Task: estimate the ML-r2SCAN with HSE06 band edges result for an I substitutional on Te in orthorhombic RhGeTe [#61] (remark: further charges may be stable).
Answer: (+1/0) thermodynamic transition level above the valence band edge 0.63 eV

Q: What does ML-r2SCAN+rVV10 with HSE06 band edges give for a F substitutional on S in hexagonal molybdenum sulfoselenide (MoSeS) [#187] (remark: further charges may be stable)?
A: The (+1/0) thermodynamic transition level above the valence band edge is 0.43 eV.

Q: What does ML-r2SCAN with HSE06 band edges give for a La substitutional on Ba in orthorhombic Ba$_2$SbN$_3$ [#36] (remark: further charges may be stable)?
A: The (+1/0) thermodynamic transition level above the valence band edge is 2.15 eV.

Task: estimate the ML-DFT-HSE06 result for interstitial H in Ca2MgMoO6 [P21/c] (remark: further charges may be stable).
Answer: (+1/0) thermodynamic transition level above the valence band edge 3.25 eV

Q: What does ML-r2SCAN with HSE06 band edges give for O vacancy in K2SeO3 [P-3] (remark: further charges may be stable)?
A: The (+1/0) thermodynamic transition level above the valence band edge is 2.02 eV.

Task: estimate the ML-r2SCAN+rVV10 with HSE06 band edges result for a Cl substitutional on O in monoclinic phosphoric anhydride (P$_2$O$_5$) [#12] (remark: further charges may be stable).
Answer: (+1/0) thermodynamic transition level above the valence band edge 4.42 eV

Q: What does ML-DFT-HSE06 give for an O substitutional on N in tetragonal Ba$_6$Na$_3$Ta$_3$In$_6$N$_{16}$ [#122] (remark: further charges may be stable)?
A: The (+1/0) thermodynamic transition level above the valence band edge is 2.40 eV.

Q: What does ML-DD-RSH-CAM give for an O substitutional on P in orthorhombic silicon monophosphide (SiP) [#36] (remark: further charges may be stable)?
A: The (+1/0) thermodynamic transition level above the valence band edge is 0.66 eV.

Q: What does ML-DFT-HSE06 give for O on P's site in CdP2 [P43212] (remark: further charges may be stable)?
A: The (+1/0) thermodynamic transition level above the valence band edge is 1.15 eV.

Q: What does ML-DFT-HSE06 give for Y on C's site in C [Fd-3m] (remark: further charges may be stable)?
A: The (+1/0) thermodynamic transition level above the valence band edge is 1.10 eV.

Task: estimate the ML-r2SCAN with HSE06 band edges result for a F substitutional on Te in marcasite-type osmium ditelluride (remark: further charges may be stable).
Answer: (+1/0) thermodynamic transition level above the valence band edge 0.25 eV

Task: estimate the ML-r2SCAN+rVV10 with HSE06 band edges result for a Re substitutional on Mo in rhombohedral molybdenum(IV) selenide (MoSe$_2$) [#160] (remark: further charges may be stable).
Answer: (+1/0) thermodynamic transition level above the valence band edge 1.06 eV

Task: estimate the ML-DFT-HSE06 result for a missing O atom in orthorhombic BNbO$_4$ [#30] (remark: further charges may be stable).
Answer: (+1/0) thermodynamic transition level above the valence band edge 4.04 eV

Task: estimate the ML-DFT-HSE06 result for a Sb substitutional on Te in trigonal SrGeTeO$_6$ [#149] (remark: further charges may be stable).
Answer: (+1/0) thermodynamic transition level above the valence band edge 0.49 eV

Q: What does ML-r2SCAN with HSE06 band edges give for a N substitutional on Se in cubic ZnRh$_2$Se$_4$ [#227] (remark: further charges may be stable)?
A: The (+1/0) thermodynamic transition level above the valence band edge is 0.38 eV.

Task: estimate the ML-DFT-HSE06 result for interstitial Li in Pr2Ti3O9 [C2] (remark: further charges may be stable; 4f levels left out).
Answer: (+1/0) thermodynamic transition level above the valence band edge 3.62 eV

Q: What does ML-DFT-HSE06 give for a Mg substitutional on Cu in monoclinic Cu$_2$CdSiTeSe$_3$ [#8] (remark: further charges may be stable)?
A: The (+1/0) thermodynamic transition level above the valence band edge is 1.34 eV.

Q: What does ML-DFT-HSE06 give for a F substitutional on O in orthorhombic Ba$_4$AgAuO$_6$ [#63] (remark: further charges may be stable)?
A: The (+1/0) thermodynamic transition level above the valence band edge is 1.74 eV.

Task: estimate the ML-r2SCAN with HSE06 band edges result for the H interstitial in cubic Ba$_2$YVO$_6$ [#225] (remark: further charges may be stable).
Answer: (+1/0) thermodynamic transition level above the valence band edge 2.58 eV

Task: estimate the ML-DFT-HSE06 result for Sr on Tl's site in Tl2SrO2 [R-3m] (remark: further charges may be stable).
Answer: (+1/0) thermodynamic transition level above the valence band edge 2.26 eV

Q: What does ML-DFT-HSE06 give for interstitial Ge in orthorhombic distrontium germanide (Sr$_2$Ge) [#62] (remark: further charges may be stable)?
A: The (+1/0) thermodynamic transition level above the valence band edge is 0.34 eV.

Task: estimate the ML-DFT-HSE06 result for a C substitutional on O in monoclinic Ga$_6$ZnO$_7$(PO$_4$)$_2$ [#8] (remark: further charges may be stable).
Answer: (+1/0) thermodynamic transition level above the valence band edge 2.66 eV

Task: estimate the ML-DFT-HSE06 result for an O substitutional on As in tetragonal InAsSe$_4$ [#82] (remark: further charges may be stable).
Answer: (+1/0) thermodynamic transition level above the valence band edge 0.79 eV

Task: estimate the ML-r2SCAN with HSE06 band edges result for a S substitutional on N in β-NaFeO2-type magnesium tin nitride (remark: further charges may be stable).
Answer: (+1/0) thermodynamic transition level above the valence band edge 2.27 eV